Please note that all values here are machine-learned estimates of the indicated method's results, not actual calculations or measurements. Some random noise has been added.

At the estimated r2SCAN+rVV10 level, the work of adhesion (energy per area to part the interface into relaxed surfaces, leaving the impurity where the energy is lower) for Cu3Au(111) on rock salt-type MgO(001) with 1.1e15 Cl atoms per square centimetre between them (remark: this method failed a lab check: a work of adhesion's change between two substrates) is 0.72 J/m².
We consider Ni(001)/β-YF3-type YF3(111) with O at 1.7 atoms per nm² between film and substrate (remark: not checked against measurements), for which the estimated r2SCAN impurity-modified work of separation is 0.60 J/m².
For an interface holding Zr impurities at 9.6e14 cm⁻² between Ag(111) and Ca-ended orthorhombic perovskite-type CaSnO3(010) (remark: this method failed a lab check: a work of adhesion's change between two substrates), the separation energy per unit area (after relaxation, impurity kept on the side that minimizes the energy) at the estimated r2SCAN+rVV10 level of theory is 2.5 J/m2.
Turning to the Re(0001)/Ta-ended Ta2B(001) (CuAl2 structure) boundary decorated with a sheet density of 7.0e14 C atoms per cm² (remark: this method has passed no lab check, and failed one on pairs that react), the estimated r2SCAN+rVV10 work of separation after relaxation amounts to 5.19 J/m².
For the relaxed separation work (lower of the values for leaving the impurity on the film or on the substrate) for Pd(111) on Hf-ended SrHfO3(101) (orthorhombic perovskite structure) with 12.1 atoms of P per square nanometre between them (remark: this method failed a lab check: a work of adhesion's change between two substrates), the estimated r2SCAN+rVV10 value is 0.40 J/m².
Note that the estimated r2SCAN+rVV10 relaxed separation energy per unit area for CuPd(110) on spinel-type ZnGa2O4(001) with an amount of Cr equivalent to 3/4 ML trapped beneath the film (remark: this method failed a lab check: a work of adhesion's change between two substrates) is 2.6 J/m2.
Density functional theory with estimated r2SCAN puts the work of separation (relaxed, with the impurity staying on whichever surface gives the lower energy) for the Au(001)/scheelite-type HfGeO4(001) junction incorporating C at a coverage of 0.77 ML (remark: not checked against measurements) at 0.1 J/m².
In the estimated r2SCAN description of the Re(0001)/Pb-ended tetragonal perovskite-type PbTiO3(100) interface after the addition of 0.40 ML of N (remark: not checked against measurements), the work of separation after relaxation is 0.3 J/m².
The estimated r2SCAN number for the relaxed separation work of RuAl(110) in contact with fluorite-type CaF2(110) across an interface containing N at 0.17 monolayer coverage (remark: not checked against measurements) is 0.7 J/m2.
